Approximate values from a learned model for possibly hypothetical materials.

Crystal & Symmetry & Case & Method & Result \\
\hline
CaNiSi (101) & Pnma, no. 62 & - & ML-RPBE & adsorption energy of CO by RPBE -1.44 eV \\
RbPrPdO$_3$ (100) & C2/m, no. 12 & - & ML-DFT (r2SCAN) & adsorption energy of H by r2SCAN 0.02 eV \\
Mn$_2$FeCo$_3$AlSi (113) & Pmm2, no. 25 & - & an ML model of the study of adsorption in HSE06 (starting from r2SCAN's structures) & adsorption energy of N by HSE06 -1.04 eV \\
Sr$_2$RhGa (123) & Imm2, no. 44 & - & an ML model of the study of adsorption in HSE06 (starting from r2SCAN's structures) & adsorption energy of OH by HSE06 -1.86 eV \\
SiPdO4 & Cmmm & (010) surface & ML-RPBE & adsorption energy of OH by RPBE 1.45 eV \\
spinel magnesium indium selenide (311) & - & - & ML-BEEF-vdW, on RPBE's structures & adsorption energy of H by BEEF-vdW 0.00 eV \\
Ba3ScP3 & P21/c & (011) surface & ML-RPBE & adsorption energy of S by RPBE -1.56 eV \\
Ca$_2$Ni$_3$RhSi$_4$ (001) & P$\bar{4}$m2, no. 115 & - & ML-RPBE & adsorption energy of OH by RPBE -1.55 eV \\
GaNi$_4$Be (10$\bar{1}$1) & R3m, no. 160 & - & ML-RPBE & adsorption energy of H by RPBE -0.55 eV \\
HfTe (100) & Pnma, no. 62 & - & an ML model of the study of adsorption in HSE06 (starting from r2SCAN's structures) & adsorption energy of S by HSE06 -3.04 eV \\
PdNi$_6$Zn$_6$ (110) & P4/mmm, no. 123 & - & ML-DFT (r2SCAN) & adsorption energy of NH2 by r2SCAN -0.35 eV \\
CuSb$_2$S (101) & P4mm, no. 99 & - & an ML model of the study of adsorption in HSE06 (starting from r2SCAN's structures) & adsorption energy of H by HSE06 -0.07 eV \\